Estimates for ideal, clean interfaces

[ML-r2SCAN+rVV10] PtCoO2(11-20) deposited on MgO(100) (remark: this method failed a lab check: work of separation): work of separation = 1.07 J m⁻²
[ML-r2SCAN+rVV10] Pbcn V2C(110) on Fm-3m ZrO2(110) (remark: this method failed a lab check: work of separation): work of separation = 3.54 J m⁻²
[ML-r2SCAN+rVV10] BaCl2(100) deposited on LiI(100): work of separation = 0.33 J m⁻²
[ML-r2SCAN+rVV10] SrO(100) deposited on TlAlF4(001): work of separation = 0.44 J m⁻²
[ML-r2SCAN+rVV10] Sr(111) on LiGaO2(100) (β-NaFeO2 structure) (remark: this method failed a lab check: a work of adhesion's change between two substrates): work of separation = 2.27 J m⁻²
[ML-r2SCAN+rVV10] Hf(10-11) deposited on Ru(0001): work of separation = 5.1 J m⁻²
[ML-r2SCAN+rVV10] Zr5Te6(10-10) deposited on Pd3P2S8(0001) (remark: this method failed a lab check: work of separation): work of separation = 0.86 J m⁻²
[ML-r2SCAN+rVV10] Zr(0001) deposited on Ti3Al(10-10): work of separation = 3.93 J m⁻²
[ML-r2SCAN+rVV10] Pm-3m NdB6(111) on P42/mmc PtS(110) (remark: this method failed a lab check: work of separation): work of separation = 1.85 J m⁻²
[ML-r2SCAN+rVV10] Pd2Ge(11-21) deposited on Ta2C(01-11): work of separation = 3.31 J m⁻²
[ML-r2SCAN+rVV10] NiSb(0001) deposited on Ta2Si(112): work of separation = 4.3 J m⁻²
[ML-r2SCAN+rVV10] hexagonal CdS(10-10) deposited on CrGeTe3(0001): work of separation = 0.33 J m⁻²
[ML-r2SCAN+rVV10] CaAg(010) deposited on PtSi(100): work of separation = 2.47 J m⁻²
[ML-r2SCAN+rVV10] YSi(001) deposited on TmAu(110): work of separation = 1.97 J m⁻²
[ML-r2SCAN+rVV10] Mo3Ga(111) deposited on BaZnOS(110) (remark: this method failed a lab check: work of separation): work of separation = 2.79 J m⁻²
[ML-r2SCAN+rVV10] Ru(0001) deposited on Ti(0001): work of separation = 5.84 J m⁻²